Machine-learning estimates, not calculations

alpha-Al2O3 (R-3c), Be on Al's site next to interstitial vanadium (V, which isn't a vacancy) by estimated HSE06 => complex binding energy for Be_Al¹⁻ + vanadiumᵢ¹⁻ → (Be_Al–vanadiumᵢ)²⁻ (positive if bound) 0.29 eV
monoclinic hafnium dioxide, complex of a Mo dopant on a Hf site and a F dopant on an O site by ML-estimated HSE06 (remark: shallow levels aren't counted) => (2+/3+) defect level below the bottom of the conduction band 3.41 eV